Machine-learning estimates, not calculations

Task: estimate the surrogate DFT-r2SCAN result for the vanadium–vacancy pair moving on the C sublattice in C (carbon) (Fd-3m, cubic) (diamond-cubic, q=-2).
Answer: migration barrier 6.64 eV

Task: estimate the surrogate DFT-r2SCAN result for Br<sub>i</sub> diffusion in ZnS (zinc sulfide) (F-43m, cubic) (zinc-blende, q=+3).
Answer: migration barrier 1.13 eV

Q: What does ML-predicted DFT-HSE06 give for I<sub>i</sub> diffusion in BN (boron nitride) (F-43m, cubic) (zinc-blende, q=-1)?
A: The migration barrier is 2.72 eV.

Q: What does ML-estimated DFT-r2SCAN give for O migration by the interstitial mechanism in GaN (P63mc) (wurtzite, charge -2)?
A: The migration barrier is 1.62 eV.

Task: estimate the ML-DFT-r2SCAN result for Ru migration by the interstitial mechanism in ZrO2 (P42/nmc) (tetragonal, charge +2).
Answer: migration barrier 2.56 eV

Q: What does ML-DFT-r2SCAN give for the F–vacancy pair moving on the Cu sublattice in Cu (copper) (Fm-3m, cubic) (fcc)?
A: The migration barrier is 0.69 eV.

Task: estimate the estimated DFT-HSE06 result for the C–vacancy pair moving on the P sublattice in InP (indium phosphide) (F-43m, cubic) (zinc-blende, q=-2).
Answer: migration barrier 2.13 eV

Q: What does ML-predicted DFT-r2SCAN give for Br migration by the interstitial mechanism in MgO (Fm-3m) (rock-salt, charge +3)?
A: The migration barrier is 2.3 eV.